Approximate values: calculated results with some random noise added.

The approximate r²SCAN+rVV10 with HSE06 band edges functional places the barrier height ΦBn for the NbS2–monolayer α-In2Se3 (octahedral In down) interface (remark: this method failed a lab check: a barrier's change between two contacts, against spectra) at 1.23 eV.
Our approximate r²SCAN with HSE06 band edges estimate of the barrier height ΦBp for NiAs2/Ge(001) (remark: this method failed its lab check) is -0.27 eV.
For reference, the approximate r2SCAN meta-GGA solute-vacancy binding energy (positive = attractive) for Zn migration by the vacancy mechanism in Ru (P63/mmc, hcp, on Ru's site, paired with a vacancy of Ru) is 0.30 eV.
Note that the approximate r2SCAN meta-GGA migration barrier ΔEm in all three dimensions (upper limit) for Mn migration by the interstitial mechanism in SiC (P63mc, 4H, charge +2, unpaired electrons: 5) is 2.72 eV.
[approximate HSE06 hybrid DFT] The metastable acceptor level (0/-1) below Ec for an oxygen–lanthanum divacancy (v_O–v_La) in A-type lanthanum sesquioxide (remark: the host may rearrange around v_La–v_O(0)) is 4.85 eV.
As for C on O's site next to Sc on Zr's site in monoclinic ZrO2 (P21/c), the metastable donor level (+1/0) below Ec with approximate HSE06 hybrid DFT comes out at about 1.4 eV.
Result for the BiGa/amorphous ZrO2 interface (remark: a learned potential made the glass), approximate r2SCAN meta-GGA level, work per unit area to separate the interface without relaxation: 0.5 J/m^2.
For hafnium-site tungsten adjacent to zirconium-site aluminum (W_Hf–Al_Zr) in hafnium zirconate (No. 7, chemically ordered alloy), we find the approximate HSE06 hybrid DFT pairing energy for neutral pair from neutral constituents (positive = bound) to be about 2.6 eV.
